Surrogate-model predictions

{"formula": "W2B(211) on WSi2(101)", "xc": "estimated r2SCAN+rVV10", "separation work [J/m²]": 4.4}
{"formula": "Cu(111) on ZnTiO3(10−14) (ilmenite structure)", "xc": "estimated r2SCAN+rVV10", "remark": "this method failed a lab check: a work of adhesion's change between two substrates", "ideal work of separation (W_sep) [J/m²]": 1.1}